Surrogate-model predictions

At the ML-predicted r2SCAN+rVV10 level, Fm-3m sodium oxide (110) covered by Pnma dinickel silicide (101) (remark: this method failed a lab check: work of separation) shows an ideal work of separation (W_sep) of 1.9 J m-2.